Sr3SmV3F24 (P21/m) by ML-r2SCAN meta-GGA (remark: without LO-TO splitting) => ω$_{max}$(Γ) 722 1/cm
NaCoS2 (P21/m) by ML-HSE06 hybrid DFT => estimated bandgap 2.07 eV
PuSrO3 (Pnma), (101) surface, from the bulk band edges by ML-r2SCAN meta-GGA => ionization potential (IP) 3.43 eV
LiNbO$_3$(11$\bar{2}$0) [R3c] covered by ZnSnF$_6$(11$\bar{2}$0) [R$\bar{3}$] by ML-r2SCAN+rVV10 (remark: this method failed a lab check) => work of interfacial separation 1.53 J m⁻²
crystalline TaAlN$_2$/a-Al$_2$O$_3$, with 2 O/nm² at the interface by ML-r2SCAN meta-GGA (remark: a learned potential made the glass) => ideal work of separation with unrelaxed surfaces 2.92 J m⁻²
As$_2$Se$_3$(010) [P2$_1$/c] covered by CuI(110) [F$\bar{4}$3m] by ML-r2SCAN+rVV10 (remark: this method failed a lab check) => work of interfacial separation 0.22 J m⁻²
YCdInS4 (Imma) by ML-r2SCAN meta-GGA => conduction-band effective mass 0.207 mₑ
orthorhombic Ca$_2$ScYGa$_2$O$_8$ (Pmc2$_1$, no. 26), (211) face by ML-r2SCAN meta-GGA => E$_{surf}$ 1.41 J m⁻²
monoclinic YScGe$_2$O$_7$ (C2, no. 5), (102) face, from the bulk band edges by ML-HSE06 hybrid DFT => ionization potential (IP) 8.48 eV
Ti4WO11 (P21/m) by ML-r2SCAN+rVV10 => bulk modulus B 128 GPa
I4/mmm Ba2ZrS4(001) on P63/mmc Al5C3N(0001) by ML-r2SCAN+rVV10 (remark: this method failed a lab check) => work of interfacial separation 0.55 J m⁻²
amorphous Al62Si32Sr6 oxynitride with 35% N by ML-HSE06 hybrid DFT (remark: a learned potential made the glass) => estimated bandgap with tail states 4.16 eV
rhombohedral Ta$_2$Ti$_2$Cu$_3$As$_8$ (R3c, no. 161), (01$\bar{1}$2) face by an ML model of the study of adsorption in HSE06+D4 (starting from r2SCAN's structures) => HSE06-D4 adsorption energy of NH$_3$ -1.30 eV
RbSnON4H (P-1) by ML-HSE06 hybrid DFT => electronic part of the relative permittivity (ε$_{el}$) 2.96
tetragonal Y$_2$Ni$_3$IrSi$_4$ (P$\bar{4}$m2, no. 115), (112) face by ML-r2SCAN meta-GGA => E$_{surf}$ 1.71 J m⁻²
orthorhombic KTlGeTe$_5$ (Fddd, no. 70) by ML-r2SCAN meta-GGA => bulk modulus B 15.7 GPa